Estimates from a network trained on simulations for possibly hypothetical materials (not first-principles results):

- K2CdSiTe2Se2 [#42]: ML-hybrid DFT (HSE06) estimated band gap with SOC 2.09 eV
- Ca3La3Mg2Ga8Pd3 [#166]: ML-DFT (r2SCAN) volume-normalized absorption cross section of a small nanosphere in water (400–700 nm) 18.8 μm²/μm³
- NbGa12Sn3 [P4/mmm]: ML-DFT (r2SCAN) CIE L* 90.5
- SrFe2Si2O8 [#15]: ML-hybrid DFT (HSE06) double refraction 0.036
- RbNa2Sr3B9O18 [#71]: ML-r2SCAN + SOC r2SCAN band gap with spin-orbit coupling 5.13 eV
- CaTaSn [P4/nmm]: ML-DFT (r2SCAN) Poisson's ratio (μ) 0.289
- Ca3Mg2Al7 [#166]: ML-DFT (r2SCAN) −ε′/ε″ (633 nm) 0.31
- Nb9Cu8Sn15Rh16 [#164]: ML-DFT (r2SCAN) magnitude of the spin polarisation of the Fermi-level density of states 3.3 %
- Cs2KLi2ReO6 [#12]: ML-r2SCAN + SOC spin-splitting coefficient α_CB 0.0000 eV Å
- ZrOS [#198]: ML-DFT (r2SCAN) phonon free energy F_ph(298 K) 27 meV atom⁻¹
- Sr2CuO2F2 [I4/mmm]: ML-DFT (r2SCAN) estimated logarithmic volume derivative of the minimum direct bandgap -1.08 eV
- Ti3CoAl2 [#123]: ML-DFT (r2SCAN) imaginary part of the interband dielectric function at 1.25 eV 27.9
- Bi7Au2Se2 [#44]: ML-DFT (r2SCAN) second-order elastic constant C11 67 GPa
- Tl4SiS4 [#9]: ML-r2SCAN+rVV10 upper limit of the phonon spectrum 523 cm-1
- ThZn11Co4N3 [#128]: ML-DFT (r2SCAN) V/N 12.9 Å^3/atom
- Y2PtAs2 [R-3m]: ML-DFT (r2SCAN) phonon free energy F_ph(1000 K) -450 meV atom⁻¹
- Sr3Ti2WN2O15 [#141]: ML-DFT (r2SCAN) reflectance R (hν < E_g) 0.083
- Ba2CoAs2O6 [C2/m]: ML-r2SCAN+U phonon free energy F_ph(298 K) 11 meV atom⁻¹
- Cu3AuS2 (0001) [#166]: ML-DFT (r2SCAN) estimated surface bandgap E_g 1.26 eV
- VTa3Nb2 [#65]: ML-DFT (r2SCAN) estimated band gap with SOC 0.00 eV
- Lu3Pd3Ga8 [#71]: ML-DFT (r2SCAN) reflectivity for light of wavelength 633 nm 58.6 %
- Mg3Pd4Si2 [C2/m]: ML-DFT (r2SCAN) absorptive part ε_2 of the interband dielectric function averaged from 800 to 2500 nm 35.3
- Ni2RhGa [#123]: ML-DFT (r2SCAN) −ε′/ε″ (633 nm) 0.16
- CsNb(AsO4)2 [#15]: ML-r2SCAN shifted to the HSE06 gap estimated absorption onset relative to the band gap 0.190 eV